Neural-network predictions for materials that may not exist:

* amorphous As23Sb18Te59: ML-r2SCAN+rVV10 (remark: a learned potential made the glass) material density 5.65 g/cm^3
* a-Al15Zr12.7La9.7O62.5: ML-r2SCAN+rVV10 (remark: a learned potential made the glass) material density 4.96 g/cm^3
* amorphous Cu55Ti45 oxide: ML-r2SCAN+rVV10 (remark: a learned potential made the glass) material density 4.80 g/cm^3
* amorphous Si48Ga43Se9 oxide: ML-r2SCAN+rVV10 (remark: a learned potential made the glass) material density 3.31 g/cm^3
* amorphous molybdenum-tungsten-boron alloy (59 at.% Mo, 31 at.% W and 10 at.% B): ML-DFT (r2SCAN) (remark: a learned potential made the glass) material density 12.62 g/cm^3
* amorphous As58Ge20Se22: ML-r2SCAN+rVV10 (remark: a learned potential made the glass) material density 4.72 g/cm^3
* amorphous molybdenum-silicon-boron alloy (61 at.% Mo, 18 at.% Si and 21 at.% B): ML-DFT (r2SCAN) (remark: a learned potential made the glass) material density 8.23 g/cm^3
* a-La22.5Y14.6Zr7.1O27.9N27.9: ML-r2SCAN+rVV10 (remark: a learned potential made the glass) material density 5.66 g/cm^3
* amorphous Ta72Co28 oxide: ML-r2SCAN+rVV10 (remark: a learned potential made the glass) material density 7.29 g/cm^3
* a-Zr16.3Si10.8Ti10O40.3N22.6: ML-r2SCAN+rVV10 (remark: a learned potential made the glass) material density 4.44 g/cm^3
* amorphous nickel-titanium-boron alloy (62 at.% Ni, 33 at.% Ti and 5 at.% B): ML-DFT (r2SCAN) (remark: a learned potential made the glass) material density 7.24 g/cm^3
* a-Hf35Zr1.5O44.4N19: ML-r2SCAN+rVV10 (remark: a learned potential made the glass) material density 9.78 g/cm^3
* amorphous In56Co39Ta5: ML-DFT (r2SCAN) (remark: a learned potential made the glass) material density 8.57 g/cm^3
* amorphous Si43Y40Ta17 oxide: ML-r2SCAN+rVV10 (remark: a learned potential made the glass) material density 4.66 g/cm^3
* amorphous In79Ni14Zn7 oxide: ML-r2SCAN+rVV10 (remark: a learned potential made the glass) material density 6.74 g/cm^3
* amorphous Si66Al19Zr15 oxynitride with 21% N: ML-r2SCAN+rVV10 (remark: a learned potential made the glass) material density 3.04 g/cm^3
* amorphous Ti62W27Zr11: ML-DFT (r2SCAN) (remark: a learned potential made the glass) material density 8.47 g/cm^3
* amorphous indium-germanium-tellurium (29 at.% In, 45 at.% Ge and 26 at.% Te): ML-r2SCAN+rVV10 (remark: a learned potential made the glass) material density 5.83 g/cm^3
* amorphous W68Ge26Si6 oxide: ML-r2SCAN+rVV10 (remark: a learned potential made the glass) material density 4.86 g/cm^3
* amorphous Si51Al49 oxynitride with 60% N: ML-r2SCAN+rVV10 (remark: a learned potential made the glass) material density 3.00 g/cm^3
* a-W14.3Sn9.3Zn7.5O68.9: ML-r2SCAN+rVV10 (remark: a learned potential made the glass) material density 6.18 g/cm^3
* amorphous arsenic-tellurium-sulfur (34 at.% As, 52 at.% Te and 14 at.% S): ML-r2SCAN+rVV10 (remark: a learned potential made the glass) material density 5.04 g/cm^3
* a-Zr23.6Ba8.9Ta3.2O64.2: ML-r2SCAN+rVV10 (remark: a learned potential made the glass) material density 5.61 g/cm^3
* a-Sn26.3Hf7O66.7: ML-r2SCAN+rVV10 (remark: a learned potential made the glass) material density 7.16 g/cm^3
* amorphous Ni77Pd23: ML-DFT (r2SCAN) (remark: a learned potential made the glass) material density 9.81 g/cm^3
* amorphous Bi91Te9 oxide: ML-r2SCAN+rVV10 (remark: a learned potential made the glass) material density 8.11 g/cm^3
* amorphous Sc63Ge21Si16 oxide: ML-r2SCAN+rVV10 (remark: a learned potential made the glass) material density 3.73 g/cm^3
* a-Si20.8Al16.4O55.9N6.9: ML-r2SCAN+rVV10 (remark: a learned potential made the glass) material density 2.67 g/cm^3
* a-K16.3Al14.9Hf12.7O56: ML-r2SCAN+rVV10 (remark: a learned potential made the glass) material density 4.77 g/cm^3
* amorphous aluminum-phosphorus-sulfur (36 at.% Al, 24 at.% P and 40 at.% S): ML-r2SCAN+rVV10 (remark: a learned potential made the glass) material density 2.83 g/cm^3
* a-Al18.6Te12.8Ge5.1O63.6: ML-r2SCAN+rVV10 (remark: a learned potential made the glass) material density 4.33 g/cm^3
* a-Ca24.6Si22.7O18.5N34.3: ML-r2SCAN+rVV10 (remark: a learned potential made the glass) material density 2.95 g/cm^3